Surrogate-model predictions

3C-SiC, first-neighbour pair formed by a single Cr interstitial and one As atom in place of a host Si atom
functional: surrogate HSE06
binding energy (positive if they attract) (between neutral defects): 0.16 eV

monoclinic HfO2, 1NN complex of the I_O substitutional defect with O on the Hf sublattice
functional: ML-HSE06
remark: shallow levels aren't counted
transition level above valence band (+7/+5): 0.26 eV